Approximate values: calculated results with some random noise added.

Property: metastable (+1/0) level's depth below the conduction band minimum; system: a pair made of substitutional gallium on the zirconium site and substitutional carbon on the oxygen site in monoclinic zirconia (P2_1/c); approximate HSE value: about 1.17 eV.
Next is substitutional nitrogen on the oxygen site in monoclinic zirconia, where approximate HSE puts the metastable (0/-1) level's depth below the conduction band minimum at 3.6 eV.
The approximate HSE prediction for the metastable (0/-1) level's depth below the conduction band minimum of a pair made of copper in an interstitial position and substitutional hafnium on the silicon site in low quartz (silica) (remark: the host may rearrange around Hf_Si–Cu_i(-1)) is about 2.6 eV.
For La on Hf's site next to interstitial H in HfZrO4 (Pc, an ordered alloy), approximate HSE gives the metastable (0/-1) level's depth below the conduction band minimum as -0.1 eV.
For Sc on Ce's site in ceria (CeO2) (Fm-3m), the metastable (0/-1) level's depth below the conduction band minimum at the approximate HSE level of theory is about 2.97 eV.
Within the approximate HSE approximation, the metastable (+1/0) level's depth below the conduction band minimum for a pair made of a native oxygen interstitial and substitutional silicon on the hafnium site in ordered Hf0.5Zr0.5O2 (Pc, an ordered alloy) takes the value about 3.6 eV.
The metastable (-1/-2) level's depth below the conduction band minimum obtained with approximate HSE for Ga on Mg's site next to Li on Mg's site in MgO (Fm-3m) is 0.38 eV.
What does approximate HSE give for the metastable (+2/+1) level's depth below the conduction band minimum of F on O's site next to interstitial H in HfO2 (Pca21)? 0.66 eV.
For reference, the approximate HSE metastable (0/-1) level's depth below the conduction band minimum for Ga on Zr's site next to N on O's site in monoclinic ZrO2 (P21/c) is about 2.6 eV.
Q: What is the approximate HSE metastable (+1/0) level's depth below the conduction band minimum for a pair made of substitutional zinc on the gallium site and substitutional beryllium on the gallium site in gallium nitride (remark: the host may rearrange around Be_Ga–Zn_Ga(+1))? A: 2.63 eV.
The approximate HSE metastable (+2/+1) level's depth below the conduction band minimum for an oxygen monovacancy in sinoite (disilicon dinitride oxide) is 4.77 eV.
Evaluating the metastable (+4/+3) level's depth below the conduction band minimum for a pair made of substitutional nitrogen on the oxygen site and substitutional hafnium on the zirconium site in m-zirconia with approximate HSE gives 3.9 eV.
The approximate HSE prediction for the metastable (+3/+2) level's depth below the conduction band minimum of substitutional nitrogen on the oxygen site in zircon-type ZrSiO4 is about 5.83 eV.
Here the metastable (+2/+1) level's depth below the conduction band minimum for a pair made of an antimony monovacancy and substitutional beryllium on the gallium site in gallium antimonide is given by approximate HSE as 0.5 eV.
Here the metastable (0/-1) level's depth below the conduction band minimum for a pair made of substitutional magnesium on the titanium site and substitutional magnesium on the titanium site in rutile titanium dioxide (P4_2/mnm) (remark: sensitive to the host's soft mode; the host may rearrange around Mg_Ti–Mg_Ti(0)) is given by approximate HSE as 2.35 eV.
As for a pair made of hydrogen in an interstitial position and substitutional nitrogen on the oxygen site in baddeleyite-type hafnium oxide, the metastable (-1/-2) level's depth below the conduction band minimum with approximate HSE comes out at 2.44 eV.
